Estimates, from a fitted model

# ML-estimated highest Γ-point phonon frequency [cm-1]; ML-estimated energy of formation [eV/atom]; ML-estimated bulk modulus [GPa]; ML-estimated Debye temperature [K]; ML-estimated hardness [GPa]
intermetallic AlHoMo: 334, -0.30, 110, 300, 5.6
Ba1 Ga1 Ge4 H13: 2024, -0.09, 15, 240, 1.75
tetragonal H1 N3 (space group I4/mcm): 3538, 0.42, 10, 280, 0.84
N5 Nd3 Se2 Ta2: 676, -1.68, 140, 350, 7.5
rhombohedral chromium gallium oxide (Cr₁.₆₆Ga₀.₃₄O₃) (space group R3̄c): 692, -2.35, 230, 670, 21.3
Li2Zn3CrO8: 875, -1.81, 74, 420, 4.98
Cs2 O6 Te1: 906, -1.06, 24, 170, 1.53
scandium iodide: 248, -1.40, 14, 130, 1.03
rubidium europium iodide (Rb₃EuI₆): 143, -1.63, 11, 99, 0.60
cesium hafnium rhenium chloride (Cs₂Hf₀.₉₉Re₀.₀₁Cl₆): 320, -2.32, 12, 140, 0.86
Ag1 As2 Co1 Se7: 301, -0.16, 31, 190, 1.83
K2Pt0.97Ti0.03Cl4: 342, -1.60, 14, 170, 0.75
Pr4V3Fe3Ni2O20: 844, -2.60, 120, 430, 7.2
Na0.4I0.6: 143, -1.24, 13, 130, 0.316
Ca1 O1 Se1 Zn1: 579, -2.05, 70, 320, 3.08
C1 Si4: 739, 0.01, 130, 750, 13.4
nickel iron oxide (Ni₀.₃₃Fe₂.₆₇O₄): 668, -1.66, 200, 550, 8.3
Fe₂SiSe₃.₄O₀.₆: 671, -0.64, 43, 240, 2.73
LaZn2AsO6: 855, -2.30, 110, 400, 5.7
NaAl₀.₇B₀.₃H₄: 2163, -0.23, 18, 410, 1.49
gallium monoxide: 635, -1.99, 100, 370, 5.0
tetragonal rubidium potassium silver fluoride (Rb₀.₉₅K₀.₀₅AgF₃) (space group I4/mcm): 478, -1.97, 47, 230, 1.88
cubic rubidium lithium molybdate (space group F4̄3m): 934, -2.25, 24, 250, 2.11
Fe3 In4 O12 Tb1: 682, -2.08, 190, 470, 9.8